| crystal | theory | remark | separation work [J/m2] |
|---|---|---|---|
| MgB7(011) covered by ferroelectric orthorhombic HfO2(110) | ML-r2SCAN+rVV10 | this method failed a lab check | 2.22 |